formula, theory, remark, hole barrier height [eV]
La3Sn7 on AlSb(001), ML-r2SCAN with HSE06 band edges, this method failed a lab check, 0.86
NbNi3/Ge (111) contact, ML-r2SCAN with HSE06 band edges, this method failed a lab check, 0.07
"WP2/Si (100) contact, with interfacial Mo", ML-r2SCAN with HSE06 band edges, this method failed a lab check, 0.61
Hf2Ni on AlN(0001), ML-r2SCAN with HSE06 band edges, this method failed a lab check, 2.92
NiB/InAs (110) contact, ML-r2SCAN with HSE06 band edges, this method failed a lab check, 0.69
Fe3Si/β-Ga2O3 (100) contact, ML-r2SCAN with HSE06 band edges, this method failed a lab check, 3.91
Sb/ZnO (000-1) contact, ML-r2SCAN with HSE06 band edges, this method failed a lab check, 1.80
ScIn3/O-terminated diamond (111) contact, ML-r2SCAN with HSE06 band edges, this method failed a lab check, 1.36